Neural-network predictions for materials that may not exist:

We ran ML-r2SCAN+rVV10 on amorphous Te$_{0.65}$Ge$_{0.29}$Sb$_{0.06}$ (remark: a learned potential made the glass) and found that its formation energy E$_{f}$ is 0.06 eV per atom.
When amorphous Nb$_{0.71}$Ga$_{0.29}$O$_{2.21}$ is calculated with ML-r2SCAN+rVV10 (remark: a learned potential made the glass), the formation energy E$_{f}$ is -2.63 eV per atom.
When amorphous Si$_{0.66}$Mg$_{0.19}$Al$_{0.09}$Hf$_{0.06}$O$_{1.77}$ is calculated with ML-r2SCAN+rVV10 (remark: a learned potential made the glass), the formation energy E$_{f}$ is -3.03 eV per atom.
We ran ML-r2SCAN on amorphous Co$_{0.46}$Ca$_{0.38}$B$_{0.16}$ (remark: a learned potential made the glass) and found that its formation energy E$_{f}$ is 0.06 eV per atom.
We ran ML-r2SCAN+rVV10 on amorphous silicon yttrium calcium oxynitride (Si$_{0.77}$Y$_{0.12}$Ca$_{0.11}$O$_{1.032}$N$_{0.532}$) (remark: a learned potential made the glass) and found that its formation energy E$_{f}$ is -2.43 eV per atom.
We ran ML-r2SCAN+rVV10 on amorphous hafnium zirconium tantalum oxynitride (Hf$_{0.65}$Zr$_{0.24}$Ta$_{0.11}$O$_{0.262}$N$_{1.195}$) (remark: a learned potential made the glass) and found that its formation energy E$_{f}$ is -2.07 eV per atom.
When amorphous S$_{0.76}$Se$_{0.24}$ is calculated with ML-r2SCAN+rVV10 (remark: a learned potential made the glass), the formation energy E$_{f}$ is 0.08 eV per atom.
We ran ML-r2SCAN+rVV10 on amorphous Se86Ti14 oxide (remark: a learned potential made the glass) and found that its formation energy E$_{f}$ is -1.34 eV per atom.
We ran ML-r2SCAN+rVV10 on amorphous silicon aluminum yttrium oxynitride (Si$_{0.65}$Al$_{0.26}$Y$_{0.09}$O$_{0.529}$N$_{0.864}$) (remark: a learned potential made the glass) and found that its formation energy E$_{f}$ is -1.89 eV per atom.
When amorphous tantalum silicon oxynitride (Ta$_{0.52}$Si$_{0.48}$O$_{1.037}$N$_{0.815}$) is calculated with ML-r2SCAN+rVV10 (remark: a learned potential made the glass), the formation energy E$_{f}$ is -2.09 eV per atom.
We ran ML-r2SCAN+rVV10 on amorphous Se$_{0.91}$B$_{0.09}$ (remark: a learned potential made the glass) and found that its formation energy E$_{f}$ is -0.01 eV per atom.
We ran ML-r2SCAN+rVV10 on amorphous Te$_{0.42}$Se$_{0.33}$Sb$_{0.25}$ (remark: a learned potential made the glass) and found that its formation energy E$_{f}$ is -0.03 eV per atom.